Properties predicted by machine learning for known or invented materials (not first-principles results):

Task: estimate the ML-RPBE result for the (112) surface of Sr5In4Ga [P4/mmm].
Answer: DFT-RPBE adsorption energy E_ads of N 0.13 eV

Task: estimate the ML-r2SCAN result for a film of Co₃Au on Al₂O₃ (remark: a learned potential made the glass; this method failed a lab check).
Answer: EWF 4.63 eV

Q: What does ML-r2SCAN give for Ce₂IrNi₃Si₄ [Cm, #8]?
A: The predicted VBM–CBM gap is 0.00 eV.

Task: estimate the ML-r²SCAN+U result for the neutral O vacancy (V_{O}) in As₂GeO₆ [P3̄1m, #162] (O-rich).
Answer: defect formation enthalpy ΔHf 3.05 eV

Q: What does ML-r2SCAN give for AgO₆Te₂ [P3̄1m, #162]?
A: The formation energy per atom is -0.79 eV per atom.

Q: What does an ML model of the study of adsorption in HSE06 (starting from r²SCAN's structures) give for the (100) facet of N₄Sc₅Ti [C2/m, #12]?
A: The E_ads of CO (HSE06) is -3.85 eV.

Q: What does ML-r²SCAN with HSE06's shift give for Sr₀.₆₉Si₀.₁₉Zn₀.₁₂O₁.₁₉ glass (remark: a learned potential made the glass; this method failed a lab check)?
A: The predicted Eg (Tauc) is 4.22 eV.

Task: estimate the ML-r²SCAN+rVV10 result for the (110) facet of Cu₄PZn₈ [Pm3̄n, #223].
Answer: WF 4.36 eV

Q: What does ML-DD-RSH-CAM give for N substituting for O (N_{O}) in Ba₂O₆SbY [Fm3̄m, #225] (remark: further charges may be stable)?
A: The E(+/0) - E_VBM is 2.33 eV.

Q: What does ML-r²SCAN with HSE06 band edges give for Ag3Sb on ZnO(000-1) (remark: this method failed a lab check)?
A: The φBn is 0.85 eV.

Task: estimate the ML-HSE06 result for Ga₁₈P₁₈SeTeZn₂ [C2/c, #15].
Answer: predicted VBM–CBM gap 1.87 eV

Q: What does ML-r2SCAN give for the (010) facet of O₄SrZn₃ [Pmn2₁, #31] (from the bulk band edges)?
A: The ionization potential (IP) is 4.98 eV.

Q: What does ML-r²SCAN+rVV10 give for Se₀.₃₆S₀.₆₄ glass (remark: a learned potential made the glass)?
A: The volumetric mass density is 2.82 g/cm^3.

Q: What does ML-r²SCAN+rVV10 with HSE06 band edges give for Sm substituting for Zn (Sm_{Zn}) in As₃PSn₂Zn₂ [C2, #5] (remark: further charges may be stable; 4f levels left out)?
A: The E(+/0) - E_VBM is 0.96 eV.

Q: What does ML-r²SCAN+rVV10 give for the (102) surface of Zn2In6Sn2AsP9 [P1]?
A: The surface energy γ is 0.86 J m-2.

Q: What does ML-r2SCAN give for Ca₃La₂NiSn₄ [P4̄m2, #115]?
A: The plasma energy is 2.23 eV.